Machine-learning estimates, not calculations

| formula | symmetry | system | method | remark | result |
|---|---|---|---|---|---|
| rutile SnO2 | - | interstitial Be atom and the Ta_Sn substitutional defect on neighbouring sites | surrogate HSE06 | shallow levels aren't counted | ε(+3/+1) above the valence band maximum 2.74 eV |
| ferroelectric orthorhombic HfO2 | - | extra, interstitial Li atom beside N in place of one O atom | ML-estimated HSE06 | - | binding energy with the Fermi level at mid-gap 0.36 eV |
| Si | Fd-3m | Cr on the Si site paired with a Si vacancy [+2], diamond-cubic | ML-estimated r2SCAN | - | migration barrier 1.44 eV |
| α-quartz GeO2 | P3121 | Si_Ge substitutional defect adjacent to the Mg_Ge substitutional defect | ML-estimated HSE06 | - | binding energy (positive if they attract) (Mg_Ge(-1) + Si_Ge(0) → Mg_Ge–Si_Ge(-1)) 0.33 eV |